ML-r2SCAN meta-GGA predicts that AcRb3Sb2O6 (No. 13) has a r2SCAN high-frequency relative permittivity of 3.30.